1. monoclinic Sr6SnCO10 (P21, No. 4): ML-r²SCAN shifted to the HSE06 gap double refraction for 589 nm light 0.0209